LiAuIn2 in Pmm2 by ML-r2SCAN+rVV10 → B_0 63 GPa
MgY2O4 in Fd-3m, no. 227, magnesium–yttrium anti-site defect pair, charge: 0 by ML-DFT (r2SCAN) → energy required to interchange two atoms on nearby lattice sites 0.92 eV
La in Ti at 750 K by ML-DFT (r2SCAN) → Gibbs free energy of grain boundary segregation -0.42 eV
bismuth telluride in P21/m, no. 11 by ML-r2SCAN+rVV10 → electron band mass 0.223 m_e